# Approximate values from a learned model for real and hypothetical materials (not calculations)

Ti7N9 (C2/m) | ML-r2SCAN | rigidity modulus: 153 GPa
amorphous Si59Ba26Cu15 oxide | ML-r2SCAN+rVV10 (remark: a learned potential made the glass) | density: 3.67 g cm⁻³
In₂Po₅(101̄) slab (No. 11) | ML-r2SCAN | ionization potential: 4.81 eV
TaNi₂Ga deposited on 4H-SiC(0001) | ML-r2SCAN | interfacial energy: 1.70 J m⁻²
ZrTaSi₂ (zirconium tantalum silicide) (No. 166) | ML-PBEsol with spin–orbit coupling | intrinsic resistivity at 300 K: 22.9 μΩ cm
amorphous As20Sb6Se44S30 | ML-r2SCAN+D3 (remark: a learned potential made the glass) | predicted E_gap (excl. tail states): 1.64 eV
P-3m1 CaZn2P2(0001) on F-43m BAs(110) | ML-r2SCAN+rVV10 with HSE06 band edges | valence band offset of CaZn₂P₂ with respect to BAs: 0.12 eV
Rb2Y2SeS3 (Pnma) | ML-HSE06 | predicted band gap: 3.02 eV
Ca2Co4Si3OsW2 (P-3m1) | ML-r2SCAN | predicted band gap: 0.00 eV
Dy2Tc2O7 (Fd-3m), (331) surface | ML-RPBE | Ead of O using RPBE: -0.26 eV
Cu₇In intermetallic (No. 139), (114) facet | ML-r2SCAN | WF: 4.68 eV
Fdd2 Y3Ge5(010) on P-6m2 MoP(10-11) | ML-r2SCAN+rVV10 (remark: this method failed a lab check) | work of separation: 2.54 J m⁻²
Cs₃SrCd₂F₉ (cesium strontium cadmium fluoride) (No. 164) | ML-r2SCAN | electron effective mass: 0.50 m₀
Zr in hcp Co at 650 K | ML-r2SCAN | intergranular segregation free energy: -0.89 eV
Rb3SmSb2 (P-3m1), Rb and Sm on each other's sites, charge: 0 | ML-r2SCAN | formation energy of a close antisite pair: 0.93 eV
Ba6ZrSe8 (Fm-3m) | ML-r2SCAN+rVV10 | rigidity modulus: 20.7 GPa
In₃Al₁₃S₂₁ (indium aluminum sulfide) (No. 8) | ML-HSE06 | predicted band gap: 3.52 eV
La₃Nb₂Rh₃ intermetallic (No. 225), (211) facet | ML-r2SCAN | surface energy σ: 1.14 J m⁻²
Mg₃BO₆H₃(202̄1) slab (No. 187), from the bulk band edges | ML-r2SCAN | ionization potential: 5.42 eV
Ra3Y2WO9 (P-3m1) | ML-HSE06 | predicted band gap: 3.97 eV
AlVO₄ (aluminum vanadium oxide) (No. 82) | ML-r2SCAN (remark: without LO-TO splitting) | highest optical phonon frequency at Γ: 1035 cm-1
BeZn7O8 (P3m1), interstitial Be | ML-HSE06 (remark: further charges may be stable) | (+1/0) CTL above the VBM: 2.89 eV
CdCo₄N₃ (cadmium cobalt nitride) (No. 194), (101̄1) facet | ML-r2SCAN | surface energy σ: 1.20 J m⁻²
amorphous Sb62Y32Ti6 oxide | ML-r2SCAN (remark: a learned potential made the glass) | predicted band gap including tail states: 2.95 eV